Neural-network predictions for possibly hypothetical materials.

Calculations on LaCo2Ga3 (space group #191) with ML-r²SCAN yield an ωp of 2.2 eV.
With ML-r²SCAN, we obtain for Ba3Sr3Mg8Pt8 (space group #136) an ωp of 2.8 eV.
With ML-DD-RSH-CAM, we obtain for Li on Mg's site in Mg3Se2S (space group Cc) (remark: further charges may be stable) a donor level (+/0) above Ev of 0.6 eV.
Calculations on SiAgIn (space group #189) with ML-r2SCAN+rVV10 yield a bulk modulus K of 80 GPa.
Calculations on a cubic V(110)/cubic BAs(110) Schottky contact, fit 3 with ML-r2SCAN+rVV10 with HSE06 band edges (remark: this method failed a lab check) yield an electron injection barrier of 1.1 eV.
Calculations on I on Te's site in CsAg5Te3 (space group P42/mnm) with ML-r2SCAN+rVV10 with HSE06 band edges (remark: further charges may be stable) yield a donor level (+/0) above Ev of 0.5 eV.
With ML-r²SCAN, we obtain for the crystalline HfTi–a-Al2O3 interface (remark: a learned potential made the glass; this method failed a lab check) an effective work function of 3.6 eV.
With ML-r2SCAN with HSE06's shift, we obtain for (Ga2O3)0.47(La2O3)0.35(B2O3)0.18 glass (remark: a learned potential made the glass; this method failed a lab check) an estimated E_Tauc of 4.9 eV.
With ML-RPBE, we obtain for a (2 1 0) slab of ZrCoB2 (space group #62) a ΔE_H (RPBE) of -0.8 eV.
Calculations on TiSc on amorphous HfO2 with ML-r²SCAN (remark: a learned potential made the glass; this method failed a lab check) yield an effective work function of 3.4 eV.
Calculations on a single C ↔ Sn site swap in Sn4C (space group #175) (charge: 0) with ML-r²SCAN yield a ΔE for site exchange of a nearby atom pair of 3.9 eV.
With ML-r²SCAN, we obtain for Ba2Zr4In3Ni6AgPd (space group Pmc21) a rigidity modulus of 33 GPa.
Calculations on Sc6NiIn2 (space group #156) with ML-r²SCAN yield a heat of formation of -0.4 eV per atom.
Calculations on Cr on Y's site in Y4Si2O7S3 (space group I41/amd) with ML-HSE06 (remark: further charges may be stable) yield an acceptor level (0/−) above Ev of 1.5 eV.
Calculations on ZrZn2/AlN(0001) with ML-r²SCAN yield an interfacial energy per unit area (γ_int) of 1.3 J/m2.
With ML-r2SCAN+rVV10 with HSE06 band edges, we obtain for Al replacing Zn in MgHgZn2Se4 (space group #121) (in the growth that favours it most) (remark: further charges may be stable) a formation energy with the Fermi level at midgap of -0.1 eV.